| formula | symmetry | case | functional | remark | result |
|---|---|---|---|---|---|
| BeGeAsP (010) | Cc | from the bulk band edges | ML-DFT (r2SCAN) | - | IP 5.30 eV |
| amorphous Si56Ti35Al9 oxynitride with 31% N | - | - | ML-DFT (r2SCAN) | a learned potential made the glass | formation energy E_f -2.32 eV/atom |
| amorphous 91SiO2–8SrO–1TiO2 (mol%) | - | - | ML-hybrid DFT (HSE06) | a learned potential made the glass | predicted Eg including tail states 5.28 eV |
| Y₃Pd₂Zn₉ (001) | Immm | - | ML-DFT (r2SCAN) | - | vacuum work function 3.46 eV |
| Tb2ZnS4 | Pnma | - | ML-DFT (r2SCAN) | - | elastic shear modulus 29.2 GPa |
| TlAgMgCdSe₄ | I4̄ | - | ML-QSGW | - | predicted band-gap energy 1.61 eV |
| K₂GdF₅ | Pnma | - | ML-DFT (r2SCAN) | - | electron effective mass m* 22.1 m_0 |
| Ba₂NiThO₆ | P1 | - | ML-HSE06, on the structure from r2SCAN+U | - | high-frequency dielectric constant 4.99 |